Properties predicted by machine learning for known or invented materials (not first-principles results)

Formula & Theory & n-type Schottky barrier [eV] \\
\hline
TiAl(101) on BaWO4(101) (scheelite structure) & ML-r2SCAN+rVV10 with HSE06 band edges & 1.33 \\